Estimates, from a fitted model

For each compound: ML-estimated modulus of compression [GPa]; ML-estimated melting point [kelvins]; ML-estimated thermal conductivity [W/(m K)]; ML-estimated rigidity modulus [gigapascals]
Pt2GaFeO6 240 1499 6.7 74
NiPH6ClO5 32 649 1.93 18.5
Sc0.9Hf0.1F3.4 70 1544 6.3 42.4
DyMgO3 160 2139 5.01 86
LiReO3 160 1523 10.3 89
TaGaCuO 190 1479 13.6 71
HoS2 90 1864 2.59 48.9
Ca2Zn0.5Cu2Ni0.5Te2Se2 50 1277 1.00 22.2
AgAuN4O12 18 425 1.26 7.9
Sc1.55In0.45S3 78 1645 2.39 33.3
Ca5Nb4O15 140 2006 1.93 68
CoCl3 23 515 1.89 13.6
Tl7Se4 20 728 0.81 8.8
Y2CuTe2W2O14 80 1396 1.75 41.7
ReAl2 180 2072 30.6 119
S9Sc2Te3 25 886 1.81 14.5